Estimated by a model fitted to DFT

Calculations on F_i migration in fcc Ag with ML-estimated DFT-r2SCAN yield a migration barrier of 0.32 eV.
Calculations on an oxygen divacancy in baddeleyite (ZrO2) with ML-estimated DFT-HSE06 yield an E_bind ((V_O-V_O)⁺¹ formed from V_O⁰ + V_O⁺¹, positive = bound) of 0.2 eV.
Calculations on a defect pair of the N interstitial and Hf substituting for Al in sapphire (Al2O3) with ML-estimated DFT-HSE06 (remark: shallow levels aren't counted) yield a (-1/-2) defect level above the top of the valence band of 7.62 eV.
With ML-DFT-HSE06, we obtain for a defect pair of the Fe interstitial and W substituting for Ge in argutite (GeO2) an E_bind (Fermi energy at mid-gap, positive = bound) of -0.76 eV.
With ML-estimated DFT-HSE06, we obtain for a defect pair of La substituting for Hf and Ba substituting for Hf in monoclinic HfO2 (space group P21/c) (remark: shallow levels aren't counted) a (-1/-3) defect level above the top of the valence band of 1.86 eV.
Calculations on a defect pair of Fe substituting for Ga and F substituting for O in ZnGaInO4 (space group P2/m) (ordered mixed crystal) with ML-predicted DFT-HSE06 yield an E_bind ((F_O-Fe_Ga)⁰ formed from F_O⁺¹ + Fe_Ga⁻¹, positive = bound) of 0.7 eV.
With ML-estimated DFT-r2SCAN, we obtain for Ca migration by the vacancy mechanism in GaSb (space group F-43m) (zinc-blende, on Ga's site, paired with a vacancy of Ga, charge -4) a migration barrier of 2.11 eV.
With surrogate DFT-HSE06, we obtain for C on O's site next to Mn on Ga's site in β-Ga2O3 (space group C2/m) (remark: shallow levels aren't counted) a (+3/+2) defect level below the bottom of the conduction band of 1.65 eV.
Calculations on a defect pair of the O interstitial and the Li interstitial in zinc-blende ZnSe with ML-estimated DFT-HSE06 yield an E_bind (neutral defects, positive = bound) of 0.29 eV.
With surrogate DFT-r2SCAN, we obtain for Sr migration by the vacancy mechanism in Ta (space group Im-3m) (bcc, on Ta's site, paired with a vacancy of Ta) a migration barrier of 1.3 eV.
Calculations on a defect pair of the Cl interstitial and C substituting for O in periclase (MgO) with ML-DFT-HSE06 yield an E_bind ((C_O-Cl_i)⁻¹ formed from C_O⁻¹ + Cl_i⁰, positive = bound) of 1.79 eV.
Calculations on Cd on Zn's site next to interstitial H in ZnTe (space group F-43m) with estimated DFT-HSE06 yield an E_bind (neutral defects, positive = bound) of 0.2 eV.
With surrogate DFT-HSE06, we obtain for Si on W's site next to Sr on W's site in 2H-WS2 (space group P63/mmc) an E_bind ((Si_W-Sr_W)⁻¹ formed from Si_W⁻¹ + Sr_W⁰, positive = bound) of 1.27 eV.
Calculations on a defect pair of substitutional Zn and substitutional Al in Ge-I with ML-DFT-HSE06 yield an E_bind ((Al_Ge-Zn_Ge)⁻³ formed from Al_Ge⁻¹ + Zn_Ge⁻², positive = bound) of -0.93 eV.
Calculations on a defect pair of La substituting for Zn and C substituting for S in sphalerite (ZnS) with ML-predicted DFT-HSE06 (remark: shallow levels aren't counted) yield a (+1/0) defect level above the top of the valence band of 0.66 eV.
Calculations on Be migration by the interstitial mechanism in CaF2 (space group Fm-3m) (fluorite-type, charge 0) with surrogate DFT-HSE06 yield a migration barrier of 0.83 eV.
Calculations on a defect pair of Sr substituting for Al and In substituting for Al in w-AlN with ML-predicted DFT-HSE06 (remark: shallow levels aren't counted) yield a (+1/0) defect level above the top of the valence band of 0.75 eV.
With ML-predicted DFT-HSE06, we obtain for a defect pair of S substituting for As and F substituting for As in cubic AlAs an E_bind ((F_As-S_As)⁻¹ formed from F_As⁻² + S_As⁺¹, positive = bound) of 1.19 eV.
With estimated DFT-HSE06, we obtain for C on Si's site next to In on Si's site in beta-Si3N4 (space group P63/m) an E_bind (neutral defects, positive = bound) of 1.29 eV.
Calculations on In on B's site next to S on N's site in BN (space group F-43m) with estimated DFT-HSE06 (remark: shallow levels aren't counted) yield a (+1/-1) defect level above the top of the valence band of 5.59 eV.
With ML-DFT-HSE06, we obtain for a defect pair of Zn substituting for Ga and Se substituting for N in wurtzite GaN an E_bind ((Se_N-Zn_Ga)⁺¹ formed from Se_N⁺¹ + Zn_Ga⁰, positive = bound) of 0.5 eV.
Calculations on Ta_i migration in wurtzite BeO (5+ charge state) with estimated DFT-HSE06 yield a migration barrier of 3.55 eV.
Calculations on a defect pair of In substituting for C and In substituting for C in 4H-SiC with estimated DFT-HSE06 (remark: shallow levels aren't counted) yield a (+1/0) defect level above the top of the valence band of 1.17 eV.
With estimated DFT-HSE06, we obtain for a defect pair of substitutional Mg and substitutional Au in C (space group Fd-3m) (remark: shallow levels aren't counted) a (-2/-3) defect level above the top of the valence band of 5.2 eV.